Estimates, from a fitted model

# ML-estimated thermal conductivity [W/(m K)]; ML-estimated bulk modulus K [GPa]; ML-estimated melting temperature [K]; ML-estimated elastic modulus [gigapascals]
Cd(NaO)2: 4.7 66 1300 86
Lu2Si1.98Ge0.02O7: 6.7 170 2200 197
Rb4(HfSe5)3: 0.8 22 1100 31.0
Tl2CdGeS4: 0.60 28 940 31.3
RbBaF3: 1.9 38 1300 44.8
RbCuF3: 2.0 49 1100 69
KZn4As3 (space group No. 123): 1.6 37 1200 47.1
KBiTe2: 0.78 28 1000 39.7
Tm2Al3AgSe5S3: 1.1 53 1400 63
SnS0.11Se0.89: 1.1 34 1000 45.6
CaMg(TiO3)2: 2.9 170 2000 257
Zn0.65Mn0.35Ga2Se4: 2.2 47 1300 61
H9C6S2.6Te0.4I: 2.2 10 430 11.4
TbCu6S6: 2.4 80 1200 80
SrGd4Sc2O10: 1.7 150 2400 190
KNdTiTe4: 0.65 23 1200 30.2
B0.01Ga0.99As: 23 76 1400 113
Sr1.6Ca0.4IH3: 1.8 32 1100 54
Ce3Pd4Sn4: 3.7 90 1500 98
LiFeS2 (space group No. 122): 9 47 1200 40.4
Zn0.9Ni0.1Te: 2.8 46 1300 57
Co(SnP)3: 4.2 80 1000 127
BaIn2GeSe6: 0.54 34 1200 44.0
SmRhAl (space group No. 62): 13 100 1600 91